Wherever a method is named below, the value is a machine-learned estimate of what it would give, not a calculation or measurement. Some random noise has been added.

ML-estimated hybrid DFT (HSE06) predicts the interstitial trapping energy (energy before capture minus energy after, neutral charge states throughout) for diamond cubic Si (Fd-3m) containing an extra C atom between lattice sites attached to a vacancy whose nearest neighbours include two Be to be 4.27 eV.
Next is a Si–Ta defect pair (Si_O–Ta_i) in bixbyite In2O3, where ML-estimated hybrid DFT (HSE06) puts the binding energy (positive if they attract) (between neutral defects) at 2.0 eV.
Applied to the TiAl(101)-on-CaF₂(111) interface carrying Cl at a coverage of 2/3 ML (remark: not checked against measurements), ML-estimated DFT (r2SCAN) gives the relaxed separation work as 0.1 J/m^2.
When one As atom in place of a host Si atom located at the SiGe(110)/Sc (hcp) boundary (remark: an idealized interface) is treated with ML-estimated DFT (r2SCAN), the dopant segregation energy (positive if the dopant prefers the semiconductor interior to every interface site) is -1.7 eV.
Estimated relaxed adhesion energy (work per area to split the interface, minimized over which surface keeps the impurity) for the TiN(001)/Zr-terminated SrZrO₃(010) boundary decorated with F at 13.4 atoms per nm² (remark: not checked against measurements) (ML-estimated DFT (r2SCAN)): 0.8 J/m^2.
For the F_i defect at the boundary between Si(111) and a film of Ni₅Ga₃ (remark: an idealized interface), ML-estimated DFT (r2SCAN) gives the segregation energy (negative when the best interface site is more stable than a site inside the semiconductor) as about -2.4 eV.
The short answer is that the ML-estimated r2SCAN+rVV10 relaxed work of separation (cost per unit area of detaching the film, with the impurity on the more favourable face) for In(101) on ZnO(11-20) with H impurities at 5.2e14 cm⁻² where the two meet (remark: this method failed a lab check: a work of adhesion's change between two substrates) is 0.8 J/m^2.
The ML-estimated DFT (r2SCAN) functional places the bulk-to-interface transfer energy (dopant energy at the best interface site minus that in the semiconductor) for an extra F atom between lattice sites at the Si(110) face beneath a layer of V₃Ge (remark: an idealized interface) at about -1.3 eV.
Evaluating the E_b (isolated defects minus complex) for neutral pair from neutral constituents for a S substitutional on P complexed with B at an interstitial site in zinc blende gallium monophosphide with ML-estimated hybrid DFT (HSE06) gives about 1.3 eV.
The relaxed separation energy per unit area for CuAu(101) in contact with WO₃(001) across an interface containing S at an areal density of 6.5 nm^-2 (remark: not checked against measurements), according to ML-estimated DFT (r2SCAN), is 0.1 J/m^2.
Question: For a layer of Ir(001) on a substrate of LiYF₄(112) with 10.7 atoms/nm² of S sandwiched between them (remark: not checked against measurements), what is the relaxed separation energy per unit area in ML-estimated DFT (r2SCAN)? Answer: 0.1 J/m^2.
